Values estimated by a neural network (not calculations)

Calculations on amorphous Al40Si38Sr22 oxide with ML-r²SCAN+rVV10 (remark: a learned potential made the glass) yield an average number of nearest neighbors per cation of 4.73.